LaCuSe2 in P21/c was studied in ML-DFT-HSE06, where its clamped-ion dielectric permittivity ε(∞) equals 8.4.